Approximate values from a learned model

We ran ML-r2SCAN+rVV10 on monoclinic gallium monotelluride in C2/m (remark: without LO-TO splitting) and found that its ω_max(Γ) is 278 1/cm.

When tetragonal ScGaFe2Cu4S8 in I-42m is calculated with ML-DFT (r2SCAN) (remark: without LO-TO splitting), the ω_max(Γ) is 377 1/cm.

When rhombohedral K3Y3NpSe8 in R-3m is calculated with ML-r2SCAN+rVV10 (remark: without LO-TO splitting), the ω_max(Γ) is 213 1/cm.

We ran ML-DFT (r2SCAN) on monoclinic NiPtSi2 in P21/m (remark: without LO-TO splitting) and found that its ω_max(Γ) is 421 1/cm.

When monoclinic AgGa(SO4)2 in C2/m is calculated with ML-hybrid DFT (HSE06) (remark: without LO-TO splitting), the ω_max(Γ) is 1304 1/cm.

We ran ML-DFT (r2SCAN) on IrP2O5 in C2/m (remark: without LO-TO splitting) and found that its ω_max(Γ) is 1177 1/cm.

We ran ML-DFT (r2SCAN) on triclinic LaTb2I6Br3O27 in P-1 (remark: without LO-TO splitting) and found that its ω_max(Γ) is 899 1/cm.

We ran ML-r2SCAN+rVV10 on Ag2P5AuSe6 in Pcca (remark: without LO-TO splitting) and found that its ω_max(Γ) is 490 1/cm.